crystal; symmetry; system; functional; site-exchange energy for two neighboring atoms [eV]
Ti6TlSb; Amm2; Tl and Ti on each other's sites, charge: 0; ML-DFT (r2SCAN); 1.14